ML estimates for known or invented materials:

| formula | space group | theory | constringence |
|---|---|---|---|
| Hf₄MgO₉ | P4/n, no. 85 | ML-r2SCAN shifted to the HSE06 gap | 46.5 |
| RhCsCaF₆ | P4₂nm, no. 102 | ML-r2SCAN shifted to the HSE06 gap | 56.1 |
| C₁₆H₁₂BrIO₂S | P1̄, no. 2 | ML-r2SCAN+rVV10 shifted to the HSE06 gap | 17.9 |
| KTiO(AsO4) | P212121 | ML-r2SCAN+U shifted to the HSE06 gap | 28.9 |
| RbCsO₂H₂ | I4/m, no. 87 | ML-r2SCAN shifted to the HSE06 gap | 50.8 |
| Na₂FeInP₄O₁₄ | P1̄, no. 2 | ML-r2SCAN+U shifted to the HSE06 gap | 37.2 |
| C₁₀H₁₂ITa₃O | P1̄, no. 2 | ML-r2SCAN+rVV10 shifted to the HSE06 gap | 11.5 |
| MgRb₂Te₂ | Fm3̄m, no. 225 | ML-r2SCAN+rVV10 shifted to the HSE06 gap | 10.8 |